Estimates for ideal, clean interfaces

With estimated r2SCAN+rVV10, we obtain for HfO2(101) (P42/nmc) grown on NaRhO2(0001) (R-3m) a work of separation of 0.76 J/m².
With estimated r2SCAN+rVV10, we obtain for P4/mmm MnIr(112) on Pm-3m TmIn3(110) a work of separation of 3.03 J/m².
With estimated r2SCAN+rVV10, we obtain for DyH2(111) (Fm-3m) grown on TiIr3(111) (Pm-3m) a work of separation of 3.05 J/m².
Calculations on R32 Ni3Se2(10-11) on Fd-3m ZnGa2O4(100) with estimated r2SCAN+rVV10 (remark: this method failed a lab check: work of separation) yield a work of separation of 1.24 J/m².
Calculations on TeO3(01-12) (R-3c) grown on BaTe(100) (Fm-3m) with estimated r2SCAN+rVV10 yield a work of separation of 2.01 J/m².
With estimated r2SCAN+rVV10, we obtain for PbO(001) covered by CuPd(110) (remark: this method failed a lab check: a work of adhesion's change between two substrates) a work of separation of 1.14 J/m².
Calculations on Ca3SnO(100) (Pm-3m) grown on Ca3BiN(100) (Pm-3m) with estimated r2SCAN+rVV10 yield a work of separation of 2.36 J/m².
Calculations on RuAl(100) (Pm-3m) grown on LaN(100) (Fm-3m) with estimated r2SCAN+rVV10 (remark: this method failed a lab check: work of separation) yield a work of separation of 2.73 J/m².
Calculations on NbRu(101) (P4/mmm) grown on Bi2Te3(0001) (R-3m) with estimated r2SCAN+rVV10 (remark: this method failed a lab check: work of separation) yield a work of separation of 1.98 J/m².
With estimated r2SCAN+rVV10, we obtain for AgAlTe2(110) (I-42d) grown on PbSe(110) (Fm-3m) a work of separation of 0.77 J/m².
With estimated r2SCAN+rVV10, we obtain for Al-terminated Ti2AlN(0001) covered by Sr(001) (remark: this method has passed no lab check, and failed one on pairs that react) a work of separation of 1.29 J/m².
Calculations on PtSe2(0001) (P-3m1) grown on TiTe2(0001) (P-3m1) with estimated r2SCAN+rVV10 yield a work of separation of 0.41 J/m².